Neural-network predictions for real and hypothetical materials.

Within ML-DFT (r2SCAN), Sr3Gd2Y3Cu3Si9 (R3m) is found to have a unscreened plasma energy of free electrons of 2.38 eV. the La-Al-Pt compound La2Al6Pt (C2/m) was studied in ML-DFT (r2SCAN), where its reflectance (450 nm) equals 56.5 %.